Predictions of a model fitted to DFT for materials that may not exist:

Calculations on calcium bismuth telluride (Ca2Bi2Te5) in P-3m1, trigonal with ML-r²SCAN and r²SCAN+rVV10 yield a static dielectric constant ε0 of 31.

With ML-r²SCAN+rVV10 with HSE06 band edges, we obtain for YIr2(110) [Fd-3m] on top of BN(110) [F-43m] (remark: this method failed a lab check) an Ec − EF at the interface of 2.9 eV.

With ML-r²SCAN+rVV10, we obtain for the (111) surface of copper aluminum tin oxide (CuAlSn2O6) in C2/m, monoclinic an E_surf of 1.0 J/m².

With ML-r2SCAN, we obtain for the Co–V antisite pair in vanadium cobalt boride (V3Co3B) in C2/m, monoclinic (charge: 0) a formation energy of a pair of neighbouring anti-site defects of 0.9 eV.

With ML-r2SCAN, we obtain for Al3InReW5N12 in Amm2 a bulk modulus B0 of 236 GPa.

Calculations on C11H8ClN5O7 in P-1, triclinic with ML-r²SCAN+rVV10 yield an effective mass of holes of 9 m_0.

Calculations on CsRbSeS in P3m1 (at 300 K) with ML-r²SCAN+rVV10 yield a κ_lat without phonon-isotope scattering of 0.8 W m⁻¹ K⁻¹.

Calculations on glassy Se–S (24 at.% Se and 76 at.% S) with ML-r²SCAN+rVV10 (remark: a learned potential made the glass) yield a mass density of 2.6 g/cm^3.